Estimated by a model fitted to DFT

cubic Ca (100) on cubic KCl (100) by ML-r2SCAN+rVV10 (remark: this method failed a lab check: work of separation) → ideal work of separation 0.16 J/m^2